Machine-learning estimates, not calculations

## R-3m PdCoO2(0001) on I4/mmm TiAl3(001)
ML-predicted r2SCAN+rVV10 results
work per unit area to separate the interface into two free surfaces: 5.6 J/m2

## NdSF(001)/HgF2(111) interface
ML-predicted r2SCAN+rVV10 results
work per unit area to separate the interface into two free surfaces: 1.4 J/m2